Estimates, from a fitted model

compound | ML-estimated bandgap [eV]
Sr2BiAlS5: 2.3
YAgO2: 3.7
NaLi6GaTe5: 2.2
Ti2Ga12Si3C14: 1.4
Rb2NaAlH6: 4.0
Ba0.2Cu2Pb0.8O2 (C2/c, #15): 2.0
Mg3Tl2Te4 (C2/c, #15): 1.9
Hg3Se2F2: 2.4
Sr2NiWO5.4S0.6 (I4/m, #87): 2.5
Fe1.98Co0.02O3: 2.1
CrBr0.15Cl2.85: 2.1
Ge0.83Sn0.17S: 1.5
Cs2Sn0.92Se0.08Cl6 (Fm-3m, #225): 4.0
WO2.6F0.4: 3.4
Er2MnO4 (Pnma, #62): 3.7
LaCuSSe (P3m1, #156): 2.1
Ga2AgAuSe4: 1.5
GeTeOs: 0.60
Ge0.27Sn0.73Sb2Te4 (R-3m): 0.36
Fe8RuS8 (Fm-3m, #225): 0.44
BaEuHf2O6: 2.7
Mn0.31Zn0.69Ga2Se4 (I-42m, #121): 2.3
NaGaSe2 (C2/c): 2.8
Hf0.97Zr0.03O2: 5.7